Approximate values: calculated results with some random noise added.

For the migration barrier for 3D percolation of Co diffusing interstitially in cubic carbon (Fd-3m, no. 227, diamond-cubic, q = +1, unpaired electrons: 2), approximate DFT (r2SCAN) yields about 0.96 eV.
The predicted Em in the (0 0 1) plane for P diffusing interstitially in hexagonal tungsten(IV) sulfide (P6_3/mmc, no. 194, bulk 2H, q = -1), using approximate hybrid DFT (HSE06), is 2.19 eV.
System: Se migration by the vacancy mechanism in C (Fd-3m, diamond-cubic, on C's site, paired with a vacancy of C, charge 0) (remark: r2SCAN's barrier changed by +0.40 eV from the smaller supercell to the larger, so it may not be converged in the cell's size; The program warned of excitonic_instability at the lowest form or on the highest hop, so an electronic state may not be the lowest; At the highest saddle the closed shell isn't the lowest electronic state); functional: approximate hybrid DFT (HSE06); migration barrier for 3D percolation: about 9.33 eV.
Approximate DFT (r2SCAN) predicts the migration barrier for 3D percolation for F migration by the interstitial mechanism in TiO2 (I41/amd, anatase, charge -1) to be 0.2 eV.
Property: migration barrier for 3D percolation; system: V_C-mediated Sn_C diffusion in cubic carbon (Fd-3m, no. 227, diamond-cubic, q = -2) (remark: r2SCAN's barrier changed by -0.90 eV from the smaller supercell to the larger, so it may not be converged in the cell's size); approximate hybrid DFT (HSE06) value: about 9.72 eV.
Going by approximate DFT (r2SCAN), the migration barrier for 3D percolation for La diffusing interstitially in indium monophosphide (q = +3) should be 0.84 eV.
